Machine-learning estimates, not calculations

surrogate r²SCAN+rVV10 run on LaBi (100)/TiSi2 (111) [Fddd] stack finished: ideal work of separation = 1.31 J/m^2
surrogate r²SCAN+rVV10 run on ScGe2 (010)/AlGaAs2 (100) [zincblende (110)] stack (remark: this method failed a lab check: work of separation) finished: ideal work of separation = 1.53 J/m^2
surrogate r²SCAN+rVV10 run on TmAu (110)/Cr3C2 (001) stack finished: ideal work of separation = 3.18 J/m^2
surrogate r²SCAN+rVV10 run on Nd (0001)/IrO2 (110) stack finished: ideal work of separation = 5.2 J/m^2
surrogate r²SCAN+rVV10 run on LaPt2 (100)/Pt2Si (100) stack finished: ideal work of separation = 2.87 J/m^2
surrogate r²SCAN+rVV10 run on HfSi (110)/Mo (110) stack finished: ideal work of separation = 4.14 J/m^2
surrogate r²SCAN+rVV10 run on Al (100)/NiO (100) stack (remark: this method failed a lab check: work of separation) finished: ideal work of separation = 1.23 J/m^2
surrogate r²SCAN+rVV10 run on MgH2 (100)/ZnSb2O6 (100) stack finished: ideal work of separation = 2.58 J/m^2
surrogate r²SCAN+rVV10 run on P63/mmc Zr2InN(10-10) on Pnma SrZrO3(001) (remark: this method failed a lab check: work of separation) finished: ideal work of separation = 1.05 J/m^2
surrogate r²SCAN+rVV10 run on Bi (0001)/BeSiN2 (100) stack (remark: this method failed a lab check: work of separation) finished: ideal work of separation = 0.7 J/m^2
surrogate r²SCAN+rVV10 run on Ti (0001)/TaMoN (001) stack finished: ideal work of separation = 3.37 J/m^2
surrogate r²SCAN+rVV10 run on P6/mmm YSi2(11-20) on P63mc CdS(0001)B (remark: this method failed a lab check: work of separation) finished: ideal work of separation = 1.18 J/m^2